Surrogate-model predictions for materials that may not exist (not first-principles results):

## Pt10Pd10Ga5Ti6La5 [I4/mmm]
ML-DFT (r2SCAN) results
imaginary part of the dielectric constant due to interband transitions at 0.75 eV: 39.7

## Pd7Ho4Ge6 [Im-3m]
ML-DFT (r2SCAN) results
imaginary part of the dielectric constant due to interband transitions at 0.75 eV: 44.1

## Nb5C [Cmmm]
ML-DFT (r2SCAN) results
imaginary part of the dielectric constant due to interband transitions at 0.75 eV: 52

## Zr4Fe5Mg [P4/mmm]
ML-DFT (r2SCAN) results
imaginary part of the dielectric constant due to interband transitions at 0.75 eV: 46.9

## AlNbTa2B8 [P6/mmm]
ML-DFT (r2SCAN) results
imaginary part of the dielectric constant due to interband transitions at 0.75 eV: 42.5

## La3Pt4Ga4 [I-43m]
ML-DFT (r2SCAN) results
imaginary part of the dielectric constant due to interband transitions at 0.75 eV: 36.4

## BeSc6Ge [Pmm2]
ML-DFT (r2SCAN) results
imaginary part of the dielectric constant due to interband transitions at 0.75 eV: 37.7

## Sn4Rh15Te [I4/mmm]
ML-DFT (r2SCAN) results
imaginary part of the dielectric constant due to interband transitions at 0.75 eV: 56

## Ti2Nb [P63/mmc]
ML-DFT (r2SCAN) results
imaginary part of the dielectric constant due to interband transitions at 0.75 eV: 65

## Al4SrRu3 [R-3m]
ML-DFT (r2SCAN) results
imaginary part of the dielectric constant due to interband transitions at 0.75 eV: 32.3

## PtWCr [P4/nmm]
ML-DFT (r2SCAN) results
imaginary part of the dielectric constant due to interband transitions at 0.75 eV: 51.1

## MnMoWV [F-43m]
ML-DFT (r2SCAN) results
imaginary part of the dielectric constant due to interband transitions at 0.75 eV: 61

## S3AsTe2 [Immm]
ML-r2SCAN+rVV10 results
imaginary part of the dielectric constant due to interband transitions at 0.75 eV: 18.5

## Ti5MoFe4 [P4/mmm]
ML-DFT (r2SCAN) results
imaginary part of the dielectric constant due to interband transitions at 0.75 eV: 29.5

## Ir3Co3W2 [P-6m2]
ML-DFT (r2SCAN) results
imaginary part of the dielectric constant due to interband transitions at 0.75 eV: 49.3

## Cu2RhCa2 [Immm]
ML-DFT (r2SCAN) results
imaginary part of the dielectric constant due to interband transitions at 0.75 eV: 29.1

## Al3Cu2 [P-3m1]
ML-DFT (r2SCAN) results
imaginary part of the dielectric constant due to interband transitions at 0.75 eV: 18.6

## Co4Nd2CaSr [Pm]
ML-DFT (r2SCAN) results
imaginary part of the dielectric constant due to interband transitions at 0.75 eV: 29.5

## Pd3InMg3Ge2 [P-62m]
ML-DFT (r2SCAN) results
imaginary part of the dielectric constant due to interband transitions at 0.75 eV: 42.0

## Sn3PdCo [P4/mmm]
ML-DFT (r2SCAN) results
imaginary part of the dielectric constant due to interband transitions at 0.75 eV: 35.3

## CuCoNi2N [P4/mmm]
ML-DFT (r2SCAN) results
imaginary part of the dielectric constant due to interband transitions at 0.75 eV: 37.0

## Pd4Pt2Se3S9 [R-3m]
ML-r2SCAN+rVV10 results
imaginary part of the dielectric constant due to interband transitions at 0.75 eV: 9.0

## Pt9Pd2La3 [Immm]
ML-DFT (r2SCAN) results
imaginary part of the dielectric constant due to interband transitions at 0.75 eV: 42.2

## Hf4CdIn [Cmmm]
ML-DFT (r2SCAN) results
imaginary part of the dielectric constant due to interband transitions at 0.75 eV: 33.5

## Sr8Si3B9As4Rh16 [R3m]
ML-DFT (r2SCAN) results
imaginary part of the dielectric constant due to interband transitions at 0.75 eV: 26.5

## PbInSc2 [P21/m]
ML-DFT (r2SCAN) results
imaginary part of the dielectric constant due to interband transitions at 0.75 eV: 27.2

## InPt9Ti2 [I4/mmm]
ML-DFT (r2SCAN) results
imaginary part of the dielectric constant due to interband transitions at 0.75 eV: 34.5

## Mg3ZnIr4Ca2 [P-4m2]
ML-DFT (r2SCAN) results
imaginary part of the dielectric constant due to interband transitions at 0.75 eV: 43.2

## PdPt2Ba [R-3m]
ML-DFT (r2SCAN) results
imaginary part of the dielectric constant due to interband transitions at 0.75 eV: 31.0

## GaPd4 [Fdd2]
ML-DFT (r2SCAN) results
imaginary part of the dielectric constant due to interband transitions at 0.75 eV: 56

## PIn4 [Imma]
ML-DFT (r2SCAN) results
imaginary part of the dielectric constant due to interband transitions at 0.75 eV: 72

## Sn3MgSr2Ge4 [P-4m2]
ML-DFT (r2SCAN) results
imaginary part of the dielectric constant due to interband transitions at 0.75 eV: 24.6